Estimated by a model fitted to DFT

formula	system	theory	remark	ε(-2/-3) above the valence band maximum [eV]
corundum (Al2O3)	one Nb atom in place of a host Al atom immediately neighbouring a vacancy on the O sublattice	ML-HSE06	shallow levels aren't counted	7.96